# Estimates from a network trained on simulations for known or invented materials (not calculations)

ML-r2SCAN+rVV10 with HSE06 band edges run on HgCdTe2 (P3m1, no. 156), N_Te, under the most favorable growth conditions for the defect (remark: further charges may be stable) finished: formation energy with Fermi level at valence band top (charge 0) = 4.0 eV
ML-r2SCAN+rVV10 with HSE06 band edges run on Ba2MgAs2 (Cmc21, no. 36), Rb_Ba, under the most favorable growth conditions for the defect (remark: further charges may be stable) finished: formation energy with Fermi level at valence band top (charge 0) = 1.3 eV
ML-r2SCAN with HSE06 band edges run on Ca2Ge (dicalcium germanide) (Pnma, no. 62), B_Ge, under the most favorable growth conditions for the defect (remark: further charges may be stable) finished: formation energy with Fermi level at valence band top (charge 0) = 1.8 eV
ML-r2SCAN with HSE06 band edges run on BeTe (beryllium telluride) (F-43m, no. 216), Al_Be, under the most favorable growth conditions for the defect (remark: further charges may be stable) finished: formation energy with Fermi level at valence band top (charge 0) = 1.9 eV
ML-r2SCAN with HSE06 band edges run on melilite-type Ba2MgGe2O7, Br_O, under the most favorable growth conditions for the defect (remark: further charges may be stable) finished: formation energy with Fermi level at valence band top (charge 0) = 2.8 eV
ML-r2SCAN+rVV10 with HSE06 band edges run on ScSbSe3 (P21/m, no. 11), N_Se, under the most favorable growth conditions for the defect (remark: further charges may be stable) finished: formation energy with Fermi level at valence band top (charge 0) = 2.0 eV
ML-r2SCAN+rVV10 with HSE06 band edges run on Cu2Al2Te3Se (C2, no. 5), N_Se, under the most favorable growth conditions for the defect (remark: further charges may be stable) finished: formation energy with Fermi level at valence band top (charge 0) = 2.9 eV
ML-r2SCAN+rVV10 with HSE06 band edges run on HgZnSe2 (Pna21, no. 33), H_i, under the most favorable growth conditions for the defect (remark: further charges may be stable) finished: formation energy with Fermi level at valence band top (charge 0) = 1.7 eV
ML-r2SCAN with HSE06 band edges run on BeZnS2 (P-4m2, no. 115), Be_i, under the most favorable growth conditions for the defect (remark: further charges may be stable) finished: formation energy with Fermi level at valence band top (charge 0) = 4.3 eV
ML-r2SCAN+rVV10 with HSE06 band edges run on AgScP2Se6 (P-31c), interstitial H, in the growth that favours it most (remark: further charges may be stable) finished: formation energy with Fermi level at valence band top (charge 0) = 1.9 eV
ML-r2SCAN with HSE06 band edges run on ZnIn2SnP4 (I-42m, no. 121), Li_Zn, under the most favorable growth conditions for the defect (remark: further charges may be stable) finished: formation energy with Fermi level at valence band top (charge 0) = 1.1 eV
ML-r2SCAN with HSE06 band edges run on LaWN3 (lanthanum tungsten nitride) (C2/c, no. 15), La_W, under the most favorable growth conditions for the defect (remark: further charges may be stable) finished: formation energy with Fermi level at valence band top (charge 0) = 4.7 eV
ML-r2SCAN+rVV10 with HSE06 band edges run on ZnTe (P63mc), Ga on Zn's site, in the growth that favours it most (remark: further charges may be stable) finished: formation energy with Fermi level at valence band top (charge 0) = 1.3 eV
ML-r2SCAN+rVV10 with HSE06 band edges run on BeCd3Te4 (P-43m), interstitial Cd, in the growth that favours it most (remark: further charges may be stable) finished: formation energy with Fermi level at valence band top (charge 0) = 2.3 eV
ML-r2SCAN with HSE06 band edges run on LaSiP3 (Pna21), Te on P's site, in the growth that favours it most (remark: further charges may be stable) finished: formation energy with Fermi level at valence band top (charge 0) = 1.2 eV
ML-r2SCAN with HSE06 band edges run on MgZrN2 (I41/amd, no. 141), H_i, under the most favorable growth conditions for the defect (remark: further charges may be stable) finished: formation energy with Fermi level at valence band top (charge 0) = 1.5 eV
ML-r2SCAN with HSE06 band edges run on BaW2TeO9 (P21, no. 4), N_O, under the most favorable growth conditions for the defect (remark: further charges may be stable) finished: formation energy with Fermi level at valence band top (charge 0) = 4.1 eV
ML-r2SCAN with HSE06 band edges run on Zn2SeS (P-4m2, no. 115), N_S, under the most favorable growth conditions for the defect (remark: further charges may be stable) finished: formation energy with Fermi level at valence band top (charge 0) = 2.8 eV
ML-r2SCAN with HSE06 band edges run on Cu2InScS4 (I-4, no. 82), V_S, under the most favorable growth conditions for the defect (remark: further charges may be stable) finished: formation energy with Fermi level at valence band top (charge 0) = 1.6 eV
ML-r2SCAN with HSE06 band edges run on Zn2Si2AsP3 (C2, no. 5), Pd_Zn, under the most favorable growth conditions for the defect (remark: further charges may be stable) finished: formation energy with Fermi level at valence band top (charge 0) = 1.6 eV
ML-r2SCAN with HSE06 band edges run on ZnGeAsP (Cc, no. 9), H_i, under the most favorable growth conditions for the defect (remark: further charges may be stable) finished: formation energy with Fermi level at valence band top (charge 0) = 2.3 eV
ML-r2SCAN with HSE06 band edges run on Ba2GeO4 (Pna21), La on Ba's site, in the growth that favours it most (remark: further charges may be stable) finished: formation energy with Fermi level at valence band top (charge 0) = 1.6 eV
ML-r2SCAN+rVV10 with HSE06 band edges run on HgBeTe2 (I-42d), F on Te's site, in the growth that favours it most (remark: further charges may be stable) finished: formation energy with Fermi level at valence band top (charge 0) = 2.4 eV